At the ML-r2SCAN meta-GGA level, trigonal Cu24Sn7As2Ir3Pd (#156) shows an ω_p of 3.97 eV.

At the ML-r2SCAN meta-GGA level, TiPt7Ge2 (Imm2) shows an ω_p of 3.35 eV.

According to ML-r2SCAN+rVV10, orthorhombic NiNb2SeS4 (#63) has an ω_p of 1.08 eV.

At the ML-r2SCAN meta-GGA level, monoclinic ordered Sr0.7Ca0.3 (#12) shows an ω_p of 2.13 eV.

At the ML-r2SCAN meta-GGA level, orthorhombic Ga6Mn4Y50Sr5 (#69) shows an ω_p of 1.23 eV.

At the ML-r2SCAN+rVV10 level, orthorhombic Sn8Ag4Ca2Ba2Sb7 (#59) shows an ω_p of 3.05 eV.

According to ML-r2SCAN meta-GGA, tetragonal ordered ScMg0.8Zn0.2 (#123) has an ω_p of 3.29 eV.

At the ML-r2SCAN+rVV10 level, In15Bi4Sb (P4/mmm) shows an ω_p of 6.92 eV.

According to ML-r2SCAN meta-GGA, tetragonal PdPt3Y2Ge4 (#115) has an ω_p of 4.75 eV.

According to ML-r2SCAN meta-GGA, rhombohedral SnV12Al2As3C6 (#160) has an ω_p of 2.68 eV.

According to ML-r2SCAN meta-GGA, orthorhombic Ga3Hf2Sc (#38) has an ω_p of 3.63 eV.

At the ML-r2SCAN meta-GGA level, trigonal Na3K2B3 (#164) shows an ω_p of 3.76 eV.

At the ML-r2SCAN meta-GGA level, tetragonal Ga2NbTi (#123) shows an ω_p of 5.34 eV.

According to ML-r2SCAN meta-GGA, orthorhombic CoZrHf (#46) has an ω_p of 2.46 eV.

According to ML-r2SCAN meta-GGA, orthorhombic AlHfGe (#62) has an ω_p of 4.10 eV.

According to ML-r2SCAN meta-GGA, La2MgAu3Sn4 (P-4m2) has an ω_p of 3.40 eV.

According to ML-r2SCAN meta-GGA, trigonal LuInGeMo2Pt (#157) has an ω_p of 2.13 eV.

At the ML-r2SCAN meta-GGA level, orthorhombic RhCoCa2P2 (#47) shows an ω_p of 2.86 eV.

At the ML-r2SCAN meta-GGA level, orthorhombic PdIr2V2Sb5 (#44) shows an ω_p of 1.97 eV.

At the ML-r2SCAN+U level, rhombohedral NaPt3C4O12 (#155) shows an ω_p of 1.15 eV.

At the ML-r2SCAN meta-GGA level, Ca6SrAgAu (P-31c) shows an ω_p of 2.59 eV.

According to ML-r2SCAN meta-GGA, orthorhombic Pd2Y3Ge3 (#63) has an ω_p of 2.57 eV.

According to ML-r2SCAN meta-GGA, tetragonal Tl8Cu4Yb (#139) has an ω_p of 4.27 eV.

According to ML-r2SCAN meta-GGA, orthorhombic Au5Pt5Ba2 (#47) has an ω_p of 3.91 eV.

According to ML-r2SCAN meta-GGA, tetragonal Cu4V5 (#139) has an ω_p of 3.22 eV.

According to ML-r2SCAN meta-GGA, orthorhombic Pd5Pt2Sc (#71) has an ω_p of 4.37 eV.

At the ML-r2SCAN meta-GGA level, orthorhombic InAgIr2 (#69) shows an ω_p of 4.94 eV.

According to ML-r2SCAN+U, Eu2VO4 (C2/m) has an ω_p of 0.97 eV.

At the ML-r2SCAN meta-GGA level, LaIr2Fe2As (C2/m) shows an ω_p of 2.29 eV.

According to ML-r2SCAN meta-GGA, Ba7Zr3Al4Ir3 (I4/mmm) has an ω_p of 1.82 eV.

At the ML-r2SCAN meta-GGA level, tetragonal Ni3Zn6La6Sb4P (#123) shows an ω_p of 2.52 eV.

At the ML-r2SCAN meta-GGA level, Hf2Zr6MnIr6 (I4/mmm) shows an ω_p of 3.85 eV.